Estimates, from a fitted model

# ML-estimated high-frequency permittivity; ML-estimated thermal conductivity [W/(m K)]; ML-estimated bandgap [electron volts]; ML-estimated bulk modulus [GPa]
PdPbI3F13: 2.9 0.75 2.38 19.0
Bi₀.₅₉Y₀.₄₁VO₄ (space group I4₁/amd): 4.9 2.8 2.62 116
Ti₂Ge₃C₅: 10 36 1.43 166
Fe₁₂Mg₂Sr₂O₂₂: 4.8 4.8 1.98 151
Y3HgTlTe7 (space group P63): 10 0.54 0.85 40.2
EuCoO3: 7.3 5.9 1.28 177
SnAs₂S₆: 7.0 2.2 2.08 18.9
Cr₆Mg₅Se₁₂S₂: 8 1.8 1.15 68